Estimates for ideal, clean interfaces

ML-predicted r²SCAN+rVV10 run on Nb₃Pt(111) on top of Sb₂Te₂Se(0001) (remark: this method failed a lab check: work of separation) finished: work of separation = 2.77 J/m²
ML-predicted r²SCAN+rVV10 run on Pd₃S(111) on top of Pb(111) finished: work of separation = 2.42 J/m²
ML-predicted r²SCAN+rVV10 run on SrTl(110) on top of TiO(201) finished: work of separation = 1.57 J/m²
ML-predicted r²SCAN+rVV10 run on P-62m Pd2Ge(10-10) on F-43m AgI(110) (remark: this method failed a lab check: work of separation) finished: work of separation = 1.1 J/m²
ML-predicted r²SCAN+rVV10 run on Nb₃Se₄(112̄0) on top of Zr₃Al₃C₅(0001) finished: work of separation = 1.28 J/m²
ML-predicted r²SCAN+rVV10 run on NbB₂(101̄1) on top of Ni(110) finished: work of separation = 3.64 J/m²
ML-predicted r²SCAN+rVV10 run on WSi₂(001) on top of Pr₂O₂Se(011̄1) (remark: this method failed a lab check: work of separation) finished: work of separation = 1.45 J/m²
ML-predicted r²SCAN+rVV10 run on rock salt-structured NaCl(110) covered by Y(0001) (remark: this method failed a lab check: a work of adhesion's change between two substrates) finished: work of separation = 0.76 J/m²
ML-predicted r²SCAN+rVV10 run on Mo₂N(101) on top of HfTe₃(001) finished: work of separation = 2.13 J/m²
ML-predicted r²SCAN+rVV10 run on P63/mmc PtSn(10-10) on C2/m Gd3BiO3(100) (remark: this method failed a lab check: work of separation) finished: work of separation = 1.18 J/m²
ML-predicted r²SCAN+rVV10 run on Au(110) on top of TiGa₃(001) finished: work of separation = 2.67 J/m²
ML-predicted r²SCAN+rVV10 run on Co₂MnSn(100) on top of Ir(111) finished: work of separation = 5.01 J/m²
ML-predicted r²SCAN+rVV10 run on B-ended aluminium diboride-structured MgB₂(101̄4) covered by CuPd(110) (remark: this method has passed no lab check, and failed one on pairs that react) finished: work of separation = 2.94 J/m²
ML-predicted r²SCAN+rVV10 run on LaSe(100) on top of YCuS₂(100) (remark: this method failed a lab check: work of separation) finished: work of separation = 0.78 J/m²
ML-predicted r²SCAN+rVV10 run on V₂B₃(010) on top of Sb₂Te(0001) finished: work of separation = 2.23 J/m²
ML-predicted r²SCAN+rVV10 run on SiGe(110) on top of Sc₂Se₃(001) finished: work of separation = 1.32 J/m²
ML-predicted r²SCAN+rVV10 run on C2/c Ta6S(10-1) on P63/mmc Ti2AlC(0001) finished: work of separation = 4.02 J/m²
ML-predicted r²SCAN+rVV10 run on Bi(0001) on top of TiGa₃(001) finished: work of separation = 1.12 J/m²
ML-predicted r²SCAN+rVV10 run on TiO₂(001) (brookite type) covered by Ag(001) (remark: this method failed a lab check: a work of adhesion's change between two substrates) finished: work of separation = 0.73 J/m²
ML-predicted r²SCAN+rVV10 run on Fm-3m Al(111) on Ibam Ba2ZnBi2(011) (remark: this method failed a lab check: work of separation) finished: work of separation = 0.96 J/m²
ML-predicted r²SCAN+rVV10 run on TiSi₂(010) (C49 type) covered by Y(0001) (remark: this method has passed no lab check, and failed one on pairs that react) finished: work of separation = 3.03 J/m²
ML-predicted r²SCAN+rVV10 run on Pd(111) on top of Ba₄As₂O(001) (remark: this method failed a lab check: work of separation) finished: work of separation = 1.77 J/m²
ML-predicted r²SCAN+rVV10 run on ZrNi₃(101̄0) on top of RbPrSe₂(101̄1) (remark: this method failed a lab check: work of separation) finished: work of separation = 1.14 J/m²
ML-predicted r²SCAN+rVV10 run on Ce(001) on V-ended V2AlC(0001) (211 MAX structure) (remark: this method has passed no lab check, and failed one on pairs that react) finished: work of separation = 3.28 J/m²
ML-predicted r²SCAN+rVV10 run on Pm-3m HfIr3(111) on C2/c SrGa4O7(100) (remark: this method failed a lab check: work of separation) finished: work of separation = 2.76 J/m²
ML-predicted r²SCAN+rVV10 run on Pt₂Si(112) on top of ZrMo₂O₈(001) (remark: this method failed a lab check: work of separation) finished: work of separation = 0.77 J/m²
ML-predicted r²SCAN+rVV10 run on P63/mcm Sc5Si3(10-10) on R-3m Ca2AsI(0001) (remark: this method failed a lab check: work of separation) finished: work of separation = 0.48 J/m²
ML-predicted r²SCAN+rVV10 run on Pnnm Ti2Se(100) on I-42d CuInS2(101) (remark: this method failed a lab check: work of separation) finished: work of separation = 2.69 J/m²
ML-predicted r²SCAN+rVV10 run on Ni(111) on top of CuGaS₂(101) (remark: this method failed a lab check: work of separation) finished: work of separation = 1.97 J/m²
ML-predicted r²SCAN+rVV10 run on R-3m Ba3Nb2O8(0001) on Pmn21 Cu2CdSiS4(110) finished: work of separation = 0.62 J/m²
ML-predicted r²SCAN+rVV10 run on Bi(0001) on top of YAg(110) finished: work of separation = 1.36 J/m²
ML-predicted r²SCAN+rVV10 run on Fm-3m LuS(100) on I4/mcm Nb5Si3(110) finished: work of separation = 2.13 J/m²